# A fitted model's guesses for materials that may not exist (not simulated directly)

We ran ML-r2SCAN+rVV10 on the Re(0001)–orthorhombic perovskite-type NaTaO<sub>3</sub>(001) interface and found that its interfacial separation is 1.45 Å.
We ran ML-r2SCAN+rVV10 on Pt3Sn(111) on CdF2(110) (fluorite structure) and found that its interfacial separation is 2.35 Å.
We ran ML-r2SCAN+rVV10 on CuAu(101) on Mg2SiO4(100) (olivine structure) and found that its interfacial separation is 2.18 Å.
We ran ML-r2SCAN+rVV10 on Sb(0001) on YVO4(110) (zircon structure) and found that its interfacial separation is 2.62 Å.
When Zn(0001) on WSi2(001) (molybdenum disilicide structure) is calculated with ML-r2SCAN+rVV10, the interfacial separation is 2.15 Å.
When the Re(0001)–lithiophosphate-type Li<sub>3</sub>PO<sub>4</sub>(010) interface is calculated with ML-r2SCAN+rVV10, the interfacial separation is 2.47 Å.
When the Ni(001)–Fe2P-type Pd<sub>2</sub>Si(11−21) interface is calculated with ML-r2SCAN+rVV10, the interfacial separation is 1.66 Å.
We ran ML-r2SCAN+rVV10 on the Li(110)–TiSi<sub>2</sub>(010) (C49 type) interface and found that its interfacial separation is 1.66 Å.